Surrogate-model predictions

compound	space group	case	method	result
4H-SiC	P6_3mc, no. 186	defect pair of a boron-for-silicon substitution and a tungsten-for-silicon substitution	ML-predicted HSE	complex binding energy (neutral pair from neutral constituents, energy cost of separating the pair) 2.29 eV
zinc blende ZnSe	-	defect pair of a nitrogen-for-selenium substitution and a titanium-for-zinc substitution	ML-estimated HSE	complex binding energy (N(Se)′ + Ti(Zn)^•• ⇌ (N(Se)–Ti(Zn))^•, energy cost of separating the pair) 1.21 eV
cubic Y2O3	-	defect pair of a boron-for-yttrium substitution and a zirconium-for-yttrium substitution	estimated HSE	complex binding energy (B(Y)′′ + Zr(Y)^× ⇌ (B(Y)–Zr(Y))′′, energy cost of separating the pair) 0.67 eV
monoclinic ZrO2	-	defect pair of a barium-for-zirconium substitution and a carbon-for-oxygen substitution	surrogate HSE	complex binding energy (n-type limit, EF = Ec, energy cost of separating the pair) -1.47 eV
α-quartz GeO2	-	defect pair of a nitrogen-for-oxygen substitution and a vanadium interstitial defect	ML-estimated HSE	complex binding energy (N(O)′ + vanadium(i)^• ⇌ (N(O)–vanadium(i))^×, energy cost of separating the pair) 1.75 eV
C	Fd-3m, no. 227	defect pair of a substitutional antimony impurity and a substitutional silicon impurity	ML-predicted HSE	complex binding energy (neutral pair from neutral constituents, energy cost of separating the pair) -2.56 eV
wurtzite GaN	P6_3mc, no. 186	defect pair of the gallium vacancy and an oxygen interstitial defect	ML-predicted HSE	complex binding energy (V(Ga)′′ + O(i)^× ⇌ (V(Ga)–O(i))′′, energy cost of separating the pair) 1.67 eV
beta-Si3N4	P63/m	Na on Si's site next to Ta on Si's site	surrogate HSE	complex binding energy (neutral pair from neutral constituents, energy cost of separating the pair) 4.16 eV
α-Al2O3	R-3c, no. 167	defect pair of a strontium-for-aluminum substitution and a fluorine interstitial defect	ML-estimated HSE	complex binding energy (neutral pair from neutral constituents, energy cost of separating the pair) 1.34 eV
rutile SnO2	-	defect pair of a potassium-for-tin substitution and a carbon interstitial defect	ML-predicted HSE	complex binding energy (K(Sn)′′′ + C(i)^•• ⇌ (K(Sn)–C(i))′, energy cost of separating the pair) 3.57 eV
3C-GaP	-	defect pair of a lanthanum-for-gallium substitution and the gallium vacancy	ML-predicted HSE	complex binding energy (La(Ga)^× + V(Ga)′′ ⇌ (La(Ga)–V(Ga))′′, energy cost of separating the pair) 0.64 eV
w-AlN	-	defect pair of an iron-for-aluminum substitution and a molybdenum-for-aluminum substitution	estimated HSE	complex binding energy (neutral pair from neutral constituents, energy cost of separating the pair) 0.81 eV
HfSiO4	I4_1/amd, no. 141	defect pair of a selenium-for-oxygen substitution and a tin-for-hafnium substitution	ML-HSE	complex binding energy (p-type limit, EF = Ev, energy cost of separating the pair) 0.34 eV
molybdenite (MoS2)	P6_3/mmc, no. 194	defect pair of a calcium-for-molybdenum substitution and a rhenium-for-molybdenum substitution	ML-predicted HSE	complex binding energy (Ca(Mo)′′ + Re(Mo)^• ⇌ (Ca(Mo)–Re(Mo))′, energy cost of separating the pair) 0.98 eV
Cu2O	Pn-3m, no. 224	defect pair of a carbon-for-oxygen substitution and a sulfur-for-oxygen substitution	ML-HSE	complex binding energy (C(O)′ + S(O)^× ⇌ (C(O)–S(O))′, energy cost of separating the pair) 0.23 eV
β-Ga2O3	-	defect pair of a fluorine-for-oxygen substitution and a molybdenum-for-gallium substitution	ML-predicted HSE	complex binding energy (F(O)^• + Mo(Ga)^•• ⇌ (F(O)–Mo(Ga))^•••, energy cost of separating the pair) -0.94 eV